Approximate values from a learned model for possibly hypothetical materials (not first-principles results):

According to ML-DFT-r2SCAN, Ca5MgBr4 in Immm has an E_f of -1.32 eV/atom.

At the ML-DFT-r2SCAN level, the (130) facet of Er4CdS2 in Cmcm, orthorhombic shows a WF of 3.22 eV.

At the ML-r²SCAN with HSE06 band edges level, a gallium-on-aluminum antisite defect in ordered Al0.8Ga1.2O3 in R3, rhombohedral (remark: further charges may be stable) shows a (0/−1) defect level above the top of the valence band of 5.62 eV.

At the ML-DFT-r2SCAN level, the (001) facet of Be18Si5C14 in P-4m2, tetragonal shows an E_vac − E_VBM of 3.41 eV.

At the ML-r²SCAN+rVV10 level, amorphous Ti66Al34 oxide (remark: a learned potential made the glass) shows an E of 137 GPa.

At the ML-DFT-r2SCAN level, the (210) facet of TaZn in Fm-3m, cubic shows a WF of 4.27 eV.

At the ML-r²SCAN+rVV10 level, Sb8O8BrI3F4 in P1, triclinic shows a predicted energy gap of 2.45 eV.

At the ML-DFT-HSE06 level, LaCu in P6_3/mmc, hexagonal shows a predicted energy gap of 0.00 eV.

At the ML-DFT-r2SCAN level, a neutral oxygen vacancy defect in Ag6SiO4(SO4) in I4_1/amd, tetragonal (O-rich growth conditions) shows an energy of formation of 2.44 eV.

At the ML-r²SCAN+rVV10 level, MnZn3Se4 in Pm, monoclinic shows an electron effective mass m* of 0.185 mₑ.

According to ML-r²SCAN, quasi-harmonic to first order, LiAl2FeSi5 in I4mm, tetragonal has a mean linear thermal expansion coefficient at 300 K from r2SCAN of 12.3 ppm/K.

According to ML-DFT-PBEsol, LaRu3Si2 in P6/mmm, hexagonal has an incompressibility of 193 GPa.